ZrTiGe2Ru [P31m] | ML-r2SCAN | shear modulus: 73 GPa
Zn(0001)/ML WSi2N4 contact | ML-r²SCAN+rVV10 with HSE06 band edges (remark: this method failed a lab check) | electron barrier: 0.96 eV
Fm-3m SrO(100) covered by Fm-3m LaMg3(111) | ML-r²SCAN+rVV10 with HSE06 band edges (remark: this method failed a lab check) | electron barrier: 0.48 eV
Sr2Zn2Sb2O [P63/mmc], (11-24) slab | ML-r2SCAN | surface energy: 0.67 J/m2